Learned estimates of DFT results for real and hypothetical materials (not simulated directly).

Formula  Space group  System  Theory  Remark  Result
BaTiO3/SrZr0.25Ti0.75O3 on KTaO3(001)  -  -  an ML model of a dielectric-dependent hybrid+SOC  this method failed a lab check  hole barrier from the first layer into the second layer 0.30 eV
BiOCl (001) covered by FeNi (101)  -  -  ML-r2SCAN+rVV10 with HSE06 band edges  this method failed a lab check  electron injection barrier -0.37 eV
Na2SnPbI3Cl3  P-1  -  ML-r2SCAN+rVV10  -  hole mass 0.67 m₀
ZnSnP4O12  P-1  (012) surface, from the bulk band edges  ML-HSE  -  ionization energy 8.11 eV